Within ML-r²SCAN, orthorhombic Au4Ag5Ga3La4Ca2Sr2 in No. 47 is found to have a lowest unscreened intraband plasma energy over electric-field directions of 2.28 eV.
Within ML-r²SCAN, orthorhombic Cr6Al4Ti8Si15 in No. 72 is found to have a lowest unscreened intraband plasma energy over electric-field directions of 1.35 eV.
Within ML-r²SCAN, orthorhombic Rh4PdIr4NiAl2Zr6 in No. 38 is found to have a lowest unscreened intraband plasma energy over electric-field directions of 2.12 eV.
Within ML-r2SCAN+rVV10, rhombohedral Sb8Se9 in No. 166 is found to have a lowest unscreened intraband plasma energy over electric-field directions of 0.62 eV.
Within ML-r²SCAN, monoclinic Ru5Co2Mn2Sc8Li3 in No. 8 is found to have a lowest unscreened intraband plasma energy over electric-field directions of 1.63 eV.
rhombohedral AlGaNi4Sr2 in No. 160 was studied in ML-r²SCAN, where its lowest unscreened intraband plasma energy over electric-field directions equals 2.16 eV.
Within ML-r²SCAN, monoclinic Fe2Ti2Sc3C8 in No. 6 is found to have a lowest unscreened intraband plasma energy over electric-field directions of 1.38 eV.
Co2Pd4Sb3 in Pbcm was studied in ML-r²SCAN, where its lowest unscreened intraband plasma energy over electric-field directions equals 2.41 eV.
tetragonal CuPd4La2Si3 in No. 115 was studied in ML-r²SCAN, where its lowest unscreened intraband plasma energy over electric-field directions equals 2.92 eV.
Within ML-r²SCAN, Mg15GaFe3Pt9 in Cmme is found to have a lowest unscreened intraband plasma energy over electric-field directions of 3.12 eV.
tetragonal Ag7Ni7Co2In8Nb8 in No. 123 was studied in ML-r²SCAN, where its lowest unscreened intraband plasma energy over electric-field directions equals 1.58 eV.
La8GaAl2 in C2/m was studied in ML-r²SCAN, where its lowest unscreened intraband plasma energy over electric-field directions equals 1.99 eV.
Within ML-r²SCAN, monoclinic PdRhBa2O6 in No. 14 is found to have a lowest unscreened intraband plasma energy over electric-field directions of 0.63 eV.
La3Rh2Ni2Si4 in Immm was studied in ML-r²SCAN, where its lowest unscreened intraband plasma energy over electric-field directions equals 2.52 eV.
Mn3CuIr10Pt10 in I4/mmm was studied in ML-r²SCAN, where its lowest unscreened intraband plasma energy over electric-field directions equals 2.84 eV.
tetragonal ZnRhRu in No. 140 was studied in ML-r²SCAN, where its lowest unscreened intraband plasma energy over electric-field directions equals 3.72 eV.